Surrogate-model predictions

ML-predicted r2SCAN+rVV10 gives ScF3(110) grown on TlBr(110) a work of separation of 0.8 J/m². ML-predicted r2SCAN+rVV10 gives I4/mmm NbPd3(112) on I-42d CuInSe2(101) (remark: this method failed a lab check: work of separation) a work of separation of 1.9 J/m². ML-predicted r2SCAN+rVV10 predicts that the CuAu(101)/Y2SiO5(001) interface (remark: this method failed a lab check: a work of adhesion's change between two substrates) has a work of separation of 0.9 J/m². ML-predicted r2SCAN+rVV10 predicts that Imm2 Cu2GeTe3(101) on Fm-3m PbS(111) (remark: this method failed a lab check: work of separation) has a work of separation of 0.4 J/m². ML-predicted r2SCAN+rVV10 gives hexagonal Co(0001) grown on Sc2S3(001) (remark: this method failed a lab check: work of separation) a work of separation of 1.5 J/m². ML-predicted r2SCAN+rVV10 gives BaNiF6(10-10) grown on t-HfO2(001) a work of separation of 0.5 J/m². ML-predicted r2SCAN+rVV10 gives cubic TaN(100) grown on TiRu(111) a work of separation of 3.6 J/m². ML-predicted r2SCAN+rVV10 predicts that Rb2Se3(110) grown on Zn2V2O7(110) has a work of separation of 0.6 J/m². ML-predicted r2SCAN+rVV10 gives the Ni(111)/Mg-terminated KMgF3(001) interface (remark: this method failed a lab check: a work of adhesion's change between two substrates) a work of separation of 0.6 J/m². ML-predicted r2SCAN+rVV10 gives the Hf(0001)/PbF2(110) interface (remark: this method failed a lab check: a work of adhesion's change between two substrates) a work of separation of 2.5 J/m². ML-predicted r2SCAN+rVV10 predicts that P63/mcm Zr5Al3C(10-10) on P63/mmc Zr(10-11) has a work of separation of 3.2 J/m². ML-predicted r2SCAN+rVV10 gives NiSb2(010) grown on NbP(103) a work of separation of 1.3 J/m².